Q: What does ML-r2SCAN give for Ca and Mn on each other's sites in CaMn3Ge2 [P63/mmc] (charge: 0)?
A: The antisite pair formation energy (nearby sites) is 1.64 eV.

Task: estimate the ML-r2SCAN result for Al and Si on each other's sites in Al3Si [I4/mcm] (charge: 0).
Answer: antisite pair formation energy (nearby sites) 0.35 eV

Task: estimate the ML-r2SCAN result for the Ag–Ir antisite pair in AgIr2S4 [Fd-3m, cubic] (charge: 0).
Answer: antisite pair formation energy (nearby sites) 1.81 eV

Task: estimate the ML-r2SCAN result for the Ga–Cu antisite pair in CuGa2VN4 [P-3m1, trigonal] (charge: 0).
Answer: antisite pair formation energy (nearby sites) 1.19 eV

Task: estimate the ML-r2SCAN+rVV10 result for the S–Se antisite pair in ordered CdSe0.5S0.5 [R3m, rhombohedral] (charge: 0).
Answer: antisite pair formation energy (nearby sites) -0.03 eV

Task: estimate the ML-r2SCAN result for Ac and Al on each other's sites in AcAlN2 [Pmmn] (charge: 0).
Answer: antisite pair formation energy (nearby sites) 4.53 eV

Q: What does ML-r2SCAN give for the S–Pu antisite pair in Y3Pu9S4 [P4_12_12, tetragonal] (charge: 0)?
A: The antisite pair formation energy (nearby sites) is 2.85 eV.

Q: What does ML-r2SCAN give for O and Tl on each other's sites in Tl2B4O7 [P-1] (charge: 0)?
A: The antisite pair formation energy (nearby sites) is 3.41 eV.

Q: What does ML-r2SCAN give for the Li–Cu antisite pair in Li2CuSb [Cc, monoclinic] (charge: 0)?
A: The antisite pair formation energy (nearby sites) is 0.34 eV.

Q: What does ML-r2SCAN give for Ru and Ni on each other's sites in La3RuNi3 [C2/m] (charge: 0)?
A: The antisite pair formation energy (nearby sites) is 0.18 eV.

Task: estimate the ML-r2SCAN+rVV10 result for the Y–Sb antisite pair in YSb7Te12 [C2/m, monoclinic] (charge: 0).
Answer: antisite pair formation energy (nearby sites) -0.06 eV

Q: What does ML-r2SCAN give for the Mo–As antisite pair in molybdenum monoarsenide (MoAs) [P-6m2, hexagonal] (charge: 0)?
A: The antisite pair formation energy (nearby sites) is 5.23 eV.